Surrogate-model predictions

Task: estimate the ML-predicted HSE06 result for a scandium substitutional on aluminum paired with a silicon substitutional on nitrogen in Al1 N1 (remark: shallow levels aren't counted).
Answer: (4+/3+) thermodynamic transition level above the valence band edge 0.34 eV

Task: estimate the surrogate HSE06 result for a boron substitutional on hafnium paired with a nitrogen substitutional on oxygen in baddeleyite-type HfO<sub>2</sub> (remark: shallow levels aren't counted).
Answer: (4+/3+) thermodynamic transition level below the conduction band edge 4.75 eV